Neural-network predictions for possibly hypothetical materials (not first-principles results).

ordered Hf0.5Ti0.5O2 (P-421m) / ML-r²SCAN / mean lattice thermal conductivity with one isotope of each element at 300 K by the Boltzmann equation in r2SCAN: 4 W/(m K)
C11H10Br2O2 (P-1), absolute temperature 300 K / ML-r²SCAN / isotopically pure lattice thermal conductivity: 1.3 W/(m K)
InCr3HfSe8 (R3m), absolute temperature 300 K / ML-r²SCAN / isotopically pure lattice thermal conductivity: 5 W/(m K)
SrZnS2 (P2), temperature: 300 / ML-r2SCAN+rVV10 / mean lattice thermal conductivity with one isotope of each element at 300 K by the Boltzmann equation in r2SCAN: 1.4 W/(m K)
Th3W4N12 (R3), absolute temperature 300 K / ML-r²SCAN / isotopically pure lattice thermal conductivity: 5 W/(m K)
diboron triselenide (B2Se3) (C2/m), temperature: 300 / ML-r2SCAN+rVV10 / mean lattice thermal conductivity with one isotope of each element at 300 K by the Boltzmann equation in r2SCAN: 6 W/(m K)
ordered In0.5Ga0.5O (R32), absolute temperature 300 K / ML-r2SCAN+rVV10 / isotopically pure lattice thermal conductivity: 6 W/(m K)
KLiO2 (P63/m), at 300 K / ML-r²SCAN / isotopically pure lattice thermal conductivity: 2.9 W/(m K)
Sr3SnSeS3 (R3m), temperature: 300 / ML-r2SCAN+rVV10 / mean lattice thermal conductivity with one isotope of each element at 300 K by the Boltzmann equation in r2SCAN: 2.7 W/(m K)
cubic sodium tetrathioantimonate, absolute temperature 300 K / ML-r²SCAN / isotopically pure lattice thermal conductivity: 0.6 W/(m K)
AuBO3 (Pnma), absolute temperature 300 K / ML-r2SCAN+U / isotopically pure lattice thermal conductivity: 10 W/(m K)
Y3ScS6 (P21/m), absolute temperature 300 K / ML-r²SCAN / isotopically pure lattice thermal conductivity: 3.2 W/(m K)
LaYTa7Nb7O24 (P21/c), absolute temperature 300 K / ML-r²SCAN / isotopically pure lattice thermal conductivity: 5 W/(m K)
ordered RbSn0.5Ge0.5O2 (I-4), absolute temperature 300 K / ML-r²SCAN / isotopically pure lattice thermal conductivity: 1.2 W/(m K)
Li3Zr2Sc5Pt3O19 (P-1), absolute temperature 300 K / ML-r²SCAN / isotopically pure lattice thermal conductivity: 6 W/(m K)
YMgCrS4 (Imma), temperature: 300 / ML-r2SCAN+rVV10 / mean lattice thermal conductivity with one isotope of each element at 300 K by the Boltzmann equation in r2SCAN: 9 W/(m K)
ordered Cs1.5Li0.5MgGeO4 (Pca21), temperature: 300 / ML-r2SCAN+rVV10 / mean lattice thermal conductivity with one isotope of each element at 300 K by the Boltzmann equation in r2SCAN: 1.1 W/(m K)
Zn2SnGeN4 (Pmn21), at 300 K / ML-r²SCAN / isotopically pure lattice thermal conductivity: 51 W/(m K)
KRbS (P-421m), absolute temperature 300 K / ML-r2SCAN+rVV10 / isotopically pure lattice thermal conductivity: 1.5 W/(m K)
ZnCoI2Cl2 (C2/c), absolute temperature 300 K / ML-r2SCAN+U+rVV10 / isotopically pure lattice thermal conductivity: 1.1 W/(m K)
LiLa3Mg12Ag2Se18 (P3m1), temperature: 300 / ML-r²SCAN / mean lattice thermal conductivity with one isotope of each element at 300 K by the Boltzmann equation in r2SCAN: 1.4 W/(m K)
Cs6Tm2Ga4PtS13 (C2/m) / ML-r²SCAN / mean lattice thermal conductivity with one isotope of each element at 300 K by the Boltzmann equation in r2SCAN: 0.7 W/(m K)
BaTm2O4 (Pnma), absolute temperature 300 K / ML-r²SCAN / isotopically pure lattice thermal conductivity: 7 W/(m K)
CuMnO3 (P-1), absolute temperature 300 K / ML-r2SCAN+U / isotopically pure lattice thermal conductivity: 15 W/(m K)